Every entry in this file is a machine-learned estimate of what the listed functional would return, not a calculated or measured result. Some random noise has been added.

The value we adopt for the ML-estimated HSE06 stepwise interstitial binding energy of Cr at an interstitial site attached to a cluster of one B substituted next to a vacancy in diamond cubic Si (Fd-3m) (remark: all defects neutral) is about 3.67 eV.
With exchange and correlation described by ML-estimated HSE06, the total binding energy (neutral cluster relative to all its separate neutral parts, positive if bound) for a dopant-vacancy complex of composition BiSn2V in α-germanium is 2.83 eV.
ML-estimated HSE06 predicts the binding energy (positive if they attract) (between neutral defects) for a Nb–Pd defect pair ($\mathrm{Nb_{Ge}}$–$\mathrm{Pd_{Ge}}$) in zinc-blende Si$_{0.5}$Ge$_{0.5}$ (atomically ordered alloy) to be 1.48 eV.
For Mg on Si's site next to interstitial F in diamond cubic Si (Fd-3m), the binding energy (positive if they attract) (between neutral defects) at the ML-estimated HSE06 level of theory is 1.77 eV.
Based on ML-estimated HSE06, the binding energy Eb (energy cost of separating the pair) for neutral defects for hafnium at the silicon position paired with tungsten at the silicon position (HfSi–WSi) in zinc-blende GeSi (an ordered alloy) is estimated at about 0.69 eV.
Using ML-estimated HSE06, we find that the binding energy (neutral defects, positive = bound) for B on Ge's site next to interstitial O in zinc-blende SiGe (F-43m, an ordered alloy) is 0.7 eV.
For the association energy (positive = bound) for neutral pair from neutral constituents for a complex of a vanadium interstitial defect and a Zn interstitial defect in zincblende Si0.5Ge0.5 (atomically ordered alloy), the ML-estimated HSE06 value is 1.06 eV.
Within the ML-estimated HSE06 approximation, the E_bind for neutral pair from neutral constituents (> 0 is attractive) for the Pd–vacancy pair in diamond-cubic Ge takes the value 1.95 eV.
If ML-estimated HSE06 is used for the P-La pair (P_{Ge}–La_{Si}) in zincblende SiGe (an ordered alloy), the resulting binding energy (positive if they attract) (between neutral defects) is 2.2 eV.
For the pair binding energy (neutral pair from neutral constituents, energy cost of separating the pair) for S on Si's site next to Ta on Si's site in zinc-blende SiGe (F-43m, an ordered alloy), the ML-estimated HSE06 value is 0.91 eV.
If you need the binding energy (positive if they attract) (between neutral defects) for La on Ge's site next to Zn on Si's site in zinc-blende SiGe (F-43m, an ordered alloy), ML-estimated HSE06 gives about 1.0 eV.
Evaluating the E_bind for neutral defects (positive means attraction) for Pd on Ge's site next to interstitial Pt in zinc-blende SiGe (F-43m, an ordered alloy) with ML-estimated HSE06 gives 1.6 eV.
Question: For a defect pair of a substitutional ruthenium dopant and a substitutional molybdenum dopant in elemental silicon-I, what is the E_bind (neutral defects, energy released on pairing) in ML-estimated HSE06? Answer: 1.4 eV.
[ML-estimated HSE06] The binding energy (positive if they attract) (between neutral defects) for F on Ge's site next to Nb on Si's site in zinc-blende SiGe (F-43m, an ordered alloy) is about 2.66 eV.
